A fitted model's guesses:

When GaAs0.4375P0.5625/In0.25Al0.75As0.375Sb0.625 on In0.82Al0.18As(001) is calculated with ML-HSE06 + SOC (remark: this method failed a lab check), the hole barrier from the first layer into the second is 0.00 eV.

When amorphous B53Fe28Cr7Ge12 is calculated with ML-DFT (r2SCAN) (remark: a learned potential made the glass; the modulus is about 15% above a fully relaxed glass's), the Young's modulus is 183 GPa.

When the (210) surface of Sc4Fe (I4/m) is calculated with ML-DFT (r2SCAN), the work function is 3.30 eV.

When the rutile IrO2 (110)/tetragonal CdZnTe2 (100) [zincblende (110)] interface is calculated with ML-r²SCAN+rVV10 with HSE06 band edges (remark: this method failed a lab check), the electron barrier is 0.94 eV.